Learned estimates of DFT results for known or invented materials (not calculations):

ML-r²SCAN predicts that finnemanite (Pb₅As₃O₉Cl) (300 K) has a κ_L (isotopically pure) of 0.69 W m⁻¹ K⁻¹.

ML-r2SCAN+rVV10 gives Tm13In2 (space group C2/m) (remark: 4f levels left out) an estimated energy band gap of 0.00 eV.